Task: estimate the ML-r²SCAN+rVV10 with HSE06 band edges result for hexagonal Ti2AlC(0001) deposited on cubic SiC2N4(100) (remark: this method failed a lab check).
Answer: electron barrier 2.64 eV

Q: What does ML-r²SCAN+rVV10 with HSE06 band edges give for tetragonal NbPd3(112) deposited on trigonal Rb2PtC2(11-20) (remark: this method failed a lab check)?
A: The electron barrier is 0.54 eV.

Task: estimate the ML-r²SCAN+rVV10 with HSE06 band edges result for monoclinic TaAs2(20-1) deposited on cubic CdF2(111) (remark: this method failed a lab check).
Answer: electron barrier 0.45 eV

Task: estimate the ML-r²SCAN+rVV10 with HSE06 band edges result for Pnnm PtGe2(010) on R-3 BaSnF6(11-20) (remark: this method failed a lab check).
Answer: electron barrier 0.94 eV

Task: estimate the ML-r²SCAN+rVV10 with HSE06 band edges result for hexagonal La(0001) deposited on monoclinic ScTaO4(11-1) (remark: this method failed a lab check).
Answer: electron barrier 0.85 eV

Task: estimate the ML-r²SCAN+rVV10 with HSE06 band edges result for orthorhombic FeAl3Si2(110) deposited on cubic C(110), lattice match 3 (remark: this method failed a lab check).
Answer: electron barrier 4.39 eV

Q: What does ML-r²SCAN+rVV10 with HSE06 band edges give for R-3m PtCoO2(01-12) on P42/nmc ZrO2(001) (remark: this method failed a lab check)?
A: The electron barrier is 2.01 eV.

Q: What does ML-r²SCAN+rVV10 with HSE06 band edges give for P63/m Ti3Se4(10-10) on Pn-3m SiC2N4(111) (remark: this method failed a lab check)?
A: The electron barrier is 2.61 eV.

Task: estimate the ML-r²SCAN+rVV10 with HSE06 band edges result for Pm-3m MgAu(110) on C2/c SrSiO3(11-1) (remark: this method failed a lab check).
Answer: electron barrier 1.57 eV

Task: estimate the ML-r²SCAN+rVV10 with HSE06 band edges result for Fm-3m HfN(100) on C2/m MgMoO4(110) (remark: this method failed a lab check).
Answer: electron barrier 0.54 eV

Q: What does ML-r²SCAN+rVV10 with HSE06 band edges give for hexagonal PtSb(10-11) deposited on hexagonal BN(0001) (remark: this method failed a lab check)?
A: The electron barrier is 3.08 eV.

Task: estimate the ML-r²SCAN+rVV10 with HSE06 band edges result for hexagonal Ho(10-11) deposited on cubic RuGe(100) (remark: this method failed a lab check; 4f levels left out).
Answer: electron barrier 0.34 eV

Task: estimate the ML-r²SCAN+rVV10 with HSE06 band edges result for hexagonal WN(10-10) deposited on cubic TiNiSn(110) (remark: this method failed a lab check).
Answer: electron barrier -0.03 eV

Task: estimate the ML-r²SCAN+rVV10 with HSE06 band edges result for P4/nmm TaMoN(001) on P42/mnm MgF2(100) (remark: this method failed a lab check).
Answer: electron barrier 1.86 eV

Task: estimate the ML-r²SCAN+rVV10 with HSE06 band edges result for cubic LaMg2(111) deposited on SeO2(101) [P41212] (remark: this method failed a lab check).
Answer: electron barrier 1.15 eV

Q: What does ML-r²SCAN+rVV10 with HSE06 band edges give for rutile RuO2(110) deposited on trigonal BaZnO2(0001) (remark: this method failed a lab check)?
A: The electron barrier is 2.54 eV.